Crystal	Functional	Interface energy [J m-2]
CoAl on AlGaN2 (10-10)	ML-DFT-r2SCAN	1.99
AuIn2 on AlN (000-1)	ML-DFT-r2SCAN	1.95
Co on CdZnTe2 (001)	ML-DFT-r2SCAN	2.01
VNi3 on In2AsP (110)	ML-DFT-r2SCAN	0.70
VGe2 on ZnS (001)	ML-DFT-r2SCAN	1.07
YAu on GaSb (110)	ML-DFT-r2SCAN	-0.18
RhAs on H-terminated diamond (100)	ML-DFT-r2SCAN	1.16
TiB2 on GaAs (100)	ML-DFT-r2SCAN	2.24
InBi on CdSe(0001)	ML-DFT-r2SCAN	0.09
Pt3Sn on Si (100), with segregated Be	ML-DFT-r2SCAN	-0.88
FeSn on Si (100), with segregated Zr	ML-DFT-r2SCAN	1.03
CuGa2 on 4H-SiC (000-1)	ML-DFT-r2SCAN	1.37
La3In on AlAs (110)	ML-DFT-r2SCAN	-1.50
ScIn3 on InP(001)	ML-DFT-r2SCAN	0.21
Ru2B3 on Si (110), with segregated Bi	ML-DFT-r2SCAN	1.13
Nb2AlC on Si(001), with segregated Mg	ML-DFT-r2SCAN	0.69
ScAs on Si (111), with segregated O	ML-DFT-r2SCAN	-0.45
ZrZn2 on Si(001)	ML-DFT-r2SCAN	0.26
V3Pd on Ge (111)	ML-DFT-r2SCAN	0.33
Hf3Rh5 on c-BN (001)	ML-DFT-r2SCAN	3.74
IrGa on Ge (100)	ML-DFT-r2SCAN	0.61
Ti3Au on SiGe (100)	ML-DFT-r2SCAN	0.05
BaSi6 on InAlP2(110)	ML-DFT-r2SCAN	-0.33
V2AlC on Ge (100)	ML-DFT-r2SCAN	0.84